| compound | space group | system | functional | remark | result |
|---|---|---|---|---|---|
| LuAl3O6 | P321, trigonal | - | ML-r2SCAN | - | electron band mass 0.42 m0 |
| BaNbF7 | Pa-3 | interstitial F | ML-HSE06 | further charges may be stable | (0/+) defect level above the top of the valence band 1.69 eV |
| CaAg2GaAl | I4mm, tetragonal | - | ML-r2SCAN | - | bulk modulus B 68 GPa |
| LaY3Ge4Ru4 | P4mm, tetragonal | - | ML-PBEsol+SOC | - | room-temperature resistivity 53 micro-ohm cm |
| ZrBi on InGaAs2(110) | - | - | ML-r2SCAN | - | interfacial energy σ 0.06 J/m2 |
| Gd21Lu3Pu4O48 | P1, triclinic | - | ML-r2SCAN+U and HSE06 | - | optical permittivity ε_opt 4.25 |
| Ni(111) on W2C(101) (ζ-Fe2N structure) | - | - | ML-r2SCAN+rVV10 | this method failed a lab check | interface separation energy 4.27 J/m2 |
| Cu2ZnGeSe2S2 | Pmn2_1, orthorhombic | Cr_Zn | ML-r2SCAN with HSE06 band edges | further charges may be stable | (0/+) defect level above the top of the valence band 0.37 eV |